Rough figures, taken from calculations and perturbed at random

monoclinic hafnia, complex of a titanium-on-hafnium substitution and a hafnium vacancy (Ti_Hf–V_Hf); approximate DFT-HSE06 (remark: Ti_Hf–v_Hf(-4) may not be converged; Ti_Hf–v_Hf can rearrange into a lower defect; v_Hf(-4) may not be converged); binding energy (energy released on pairing) for (Ti_Hf-V_Hf)′′′′ formed from Ti_Hf^× + V_Hf′′′′: 0.68 eV
cubic Y2O3 (Ia-3), Zr on Y's site next to Zr on Y's site; approximate DFT-HSE06; binding energy (energy released on pairing) for neutral defects: 0.13 eV
alpha-Al2O3 (R-3c), La on Al's site next to Si on Al's site; approximate DFT-HSE06 (remark: some electrons of La_Al–Si_Al(-3) may be the host's own; some electrons of Si_Al(-3) may be the host's own); binding energy (energy released on pairing) for Fermi energy at the conduction band edge: 0.71 eV
antiferrodistortive STO, complex of a magnesium-on-titanium substitution and a niobium-on-titanium substitution (Mg_Ti–Nb_Ti); approximate DFT-HSE06 (remark: sensitive to the host's soft mode; the perfect host can distort, which the reference lacks); binding energy (energy released on pairing) for Fermi energy at the conduction band edge: -0.05 eV
zincblende Si0.5Ge0.5, complex of a phosphorus-on-silicon substitution and a tin-on-germanium substitution (P_Si–Sn_Ge), an ordered alloy; approximate DFT-HSE06 (remark: P_Si–Sn_Ge(+1) can rearrange into a lower defect; P_Si(+1) can rearrange into a lower defect; Sn_Ge(0) can rearrange into a lower defect); binding energy (energy released on pairing) for Fermi energy at mid-gap: 0.48 eV
zincblende cadmium telluride, complex of a chlorine-on-tellurium substitution and a cadmium vacancy (Cl_Te–V_Cd); approximate DFT-HSE06; binding energy (energy released on pairing) for (Cl_Te-V_Cd)^• formed from Cl_Te^• + V_Cd^×: 0.68 eV
diamond cubic Si (Fd-3m), In on Si's site next to interstitial Li; approximate DFT-HSE06; binding energy (energy released on pairing) for Fermi energy at the valence band edge: 0.07 eV
4H-silicon carbide, complex of a carbon-on-silicon antisite defect and an oxygen interstitial (C_Si–O_i); approximate DFT-HSE06 (remark: C_Si–O_i can rearrange into a lower defect); binding energy (energy released on pairing) for (C_Si-O_i)^× formed from C_Si^× + O_i^×: 1.32 eV